Estimates for ideal, clean interfaces

Cmcm CrB(111) on P4/nmm LaOCl(001) was studied in ML-estimated r2SCAN+rVV10 (remark: this method failed a lab check: work of separation), where its W_sep equals 0.47 J/m2.
Within ML-estimated r2SCAN+rVV10, P4₃2₁2 ZnP₂(001) with an I4₁md TaP(001) overlayer (remark: this method failed a lab check: work of separation) is found to have a W_sep of 2.7 J/m2.
Within ML-estimated r2SCAN+rVV10, P6₃/mmc Mo₂GaC(0001) with a R3̄c LaCuO₃(011̄2) overlayer is found to have a W_sep of 5.88 J/m2.
Within ML-estimated r2SCAN+rVV10, Pm3̄m HfRu(100) with a R3̄m PdCoO₂(0001) overlayer is found to have a W_sep of 6.55 J/m2.
Cmcm CaTi2O4(001) on Pm-3m VTc(100) was studied in ML-estimated r2SCAN+rVV10, where its W_sep equals 3.12 J/m2.
Within ML-estimated r2SCAN+rVV10, P6₃/m Nb₃Se₄(101̄0) with an I4/mcm Ta₅Si₃(110) overlayer is found to have a W_sep of 2.23 J/m2.
P3̄m1 CaMg₂Sb₂(0001) with an I4/mmm WSi₂(101) overlayer was studied in ML-estimated r2SCAN+rVV10 (remark: this method failed a lab check: work of separation), where its W_sep equals 1.39 J/m2.
Within ML-estimated r2SCAN+rVV10, Fm-3m TiN(100) on P6/mmm YbSi2(10-11) is found to have a W_sep of 1.15 J/m2.
Within ML-estimated r2SCAN+rVV10, I4/mcm CuAl₂(211) with a P6₃/mmc Hf(101̄1) overlayer is found to have a W_sep of 3.54 J/m2.
Within ML-estimated r2SCAN+rVV10, P4/mmm MnPd(001) on Fd-3m Pd13Te3(100) is found to have a W_sep of 3.54 J/m2.
P6₃/mmc PtSb(101̄0) with a P6₃/mmc Sr(101̄1) overlayer was studied in ML-estimated r2SCAN+rVV10, where its W_sep equals 2.04 J/m2.
Im3̄m Mo(100) with a R3̄m Ti₈C₅(0001) overlayer was studied in ML-estimated r2SCAN+rVV10, where its W_sep equals 5.17 J/m2.